Approximate values from a learned model (not simulated directly).

According to ML-r2SCAN meta-GGA, the TaRu/BeTe(110) contact has an interface energy of 0.75 J/m². According to ML-HSE06 on a learned potential's paths, Cu diffusion via vacancies in CdCu2SiTeSe3 [Cm] (ion charge: 1, path: the easiest) has a migration barrier of 0.78 eV.